crystal; space group; case; theory; remark; result
YSi2N3; P6322; (10-11) surface; ML-PBEsol; -; surface energy σ 1.7 J m-2
non-crystalline Al₀.₄₆Si₀.₃₆Ta₀.₁₈O₁.₄₄₇N₀.₂₇₆; -; -; ML-HSE06; a learned potential made the glass; estimated Eg (with band tails) 4.1 eV